Estimates, from a fitted model

ML-estimated bulk modulus [GPa]
Sc5Si4 | 100
Al3Os4Si2 | 243
CoC2 | 259
ZrF | 91
Be0.97Co0.03O | 192
Mo2AgCu4V16Y | 172
Co4SO3 | 136
GeS24O41 | 12.3
HoSbO4 | 167
PdTiZrHf | 121
K3H2Br3Cl2 | 15.2
Co1.02Ta1.5Mo1.5S6 | 80
NiCrC2 | 215
CoSb2Se4 (space group Pnma, orthorhombic) | 33.2
Ba3MoTaO8.075S0.425 | 87
Sb2Ir2Se7 | 51
Y2O7 | 119
Ti2S3 | 88
CaKF3 | 50
Se0.92Te0.08 | 15.9
Zn0.96Be0.04Te | 52
V2AgKO6 | 41.2
CrCo0.8Hf0.2P | 181
NaBaMg2F7 | 66